Approximate values from a learned model for known or invented materials (not first-principles results):

PtTe₂ in contact with ZnTe(001) by ML-r²SCAN with HSE06 band edges (remark: this method failed a lab check) => n-type Schottky barrier height 1.63 eV
amorphous Ta67Zn22Ti11 oxide by ML-r²SCAN+rVV10 (remark: a learned potential made the glass) => formation energy per atom (E_form) -2.86 eV per atom
Al2 Gd4 O9 in #14, evaluated at temperature T = 300 K by ML-r2SCAN => lattice thermal conductivity κ_pure of isotopically pure material 2.35 W/m·K
As2 N1 V6 in #225 by ML-r2SCAN => shear modulus G 88 GPa
fcc Ag, dilute limit of Cu doping by ML-r2SCAN => heat of solution with respect to the pure elemental solute 0.42 eV
Ca3NiZn3 in C2/m by ML-r2SCAN => K0 41.4 GPa
CuTe2 in Pnnm, (010) surface by an ML model of the study of adsorption in HSE06 (starting from r²SCAN's structures) => adsorption energy E_ads of H at the HSE06 level 0.47 eV
Be(NO3)F in P212121 by ML-r²SCAN+rVV10 (remark: without LO-TO splitting) => ω_max(Γ) 1643 cm^-1
film of F4̄3m CdSe(110) on I4/mmm Th₂N₂Te(103) by ML-r²SCAN+rVV10 with HSE06 band edges => valence band offset Ev(CdSe) − Ev(Th₂N₂Te) -0.83 eV
Na0.5Ag0.5SbO3/BaTiO3 on SrTiO3(001) by an ML model of a dielectric-dependent hybrid + SOC (remark: this method failed a lab check) => valence band offset Ev(Na₀.₅Ag₀.₅SbO₃) − Ev(BaTiO₃) 0.23 eV
amorphous Al20Te8Se72 by ML-r²SCAN+rVV10 (remark: a learned potential made the glass) => Young modulus 19.4 GPa
In₀.₂₅Al₀.₇₅As/In₀.₁₂₅Al₀.₇₅Ga₀.₁₂₅As₀.₆₈₇₅Sb₀.₃₁₂₅ heterostructure on In₀.₅Al₀.₅As(001) by ML-HSE06 + SOC (remark: this method failed a lab check) => valence band offset Ev(In₀.₂₅Al₀.₇₅As) − Ev(In₀.₁₂₅Al₀.₇₅Ga₀.₁₂₅As₀.₆₈₇₅Sb₀.₃₁₂₅) -0.32 eV
Ba1 Na1 Nb2 O6(211) slab in #225 by ML-r2SCAN => workfunction 3.04 eV
Bi9 Ni4 O23 Sb2 Zn1 in #2 by ML-r²SCAN+U => formation enthalpy -1.39 eV per atom
Au1 Ni2(710) slab in #71 by ML-r2SCAN => workfunction 4.87 eV
Mg1 Os2 Si2 in #2 by ML-r2SCAN => K0 183 GPa
Bi3 Ca1 Zr4(112̄0) slab in #166 by ML-r2SCAN => workfunction 3.61 eV
Cu in #225, dilute limit of Sb doping by ML-r2SCAN => heat of solution with respect to the pure elemental solute 0.85 eV
Ag1 P2 Rh5 Sc1 in #123 by ML-r2SCAN => formation enthalpy -0.70 eV per atom
TmPdSb in F-43m by ML-optB86b-vdW (remark: 4f levels left out) => estimated energy band gap 0.15 eV
Bi4 Ni3 Sc5 Se4 in #65 by ML-PBEsol => shear modulus G 32.8 GPa
Nb1 S6 Sb2 in #136 by ML-HSE06 => formation enthalpy -0.42 eV per atom
Fe3 Ge6 Mg4 O24 Pd1 Sb2 in #15 by ML-HSE06 => estimated energy band gap 1.99 eV
ScB₂ in contact with BP(110) by ML-r²SCAN with HSE06 band edges (remark: this method failed a lab check) => n-type Schottky barrier height 1.31 eV
melt-quenched amorphous Se-Te-Si (11 at.% Te and 4 at.% Si, balance Se) by ML-r²SCAN+rVV10 (remark: a learned potential made the glass) => Young modulus 12.5 GPa
ScCo2 on 3C-SiC(110) by ML-r2SCAN => interface energy 1.87 J m⁻²
Al7 Cu4 O16 Sb1 in #10 by ML-r²SCAN+U => estimated energy band gap 0.21 eV
Fm3̄m TiC(100) covered by P6₃/mmc Ta₄AlC₃(0001), fit 2 by ML-r²SCAN+rVV10 (remark: this method failed a lab check) => work of separation W_sep 4.05 J m⁻²
melt-quenched amorphous Sb-Si-S (37 at.% Si and 10 at.% S, balance Sb) by ML-r2SCAN (remark: a learned potential made the glass) => static dielectric constant ε0 22.8
amorphous Zr54Hf32Al14 oxide by ML-r2SCAN (remark: a learned potential made the glass) => static dielectric constant ε0 20.4
VPd₂ in contact with H-terminated diamond(100) by ML-r²SCAN with HSE06 band edges (remark: this method failed a lab check) => n-type Schottky barrier height 4.77 eV
largely disordered PtZr on an amorphous Al₂O₃ substrate, with 4.5 O/nm² at the interface by ML-r2SCAN (remark: a learned potential made the glass) => unrelaxed W_sep 3.42 J m⁻²